Output of a DFT surrogate for known or invented materials (not calculations).

Formula, Space group, Method, Result
Ca2Mn2Ge4O11(OH)4·2H2O, C2, ML-r²SCAN+U and HSE06, electronic permittivity 3.08
SrCa3La6Y2S4O12, C2/m, ML-r2SCAN, electronic permittivity by r2SCAN 4.47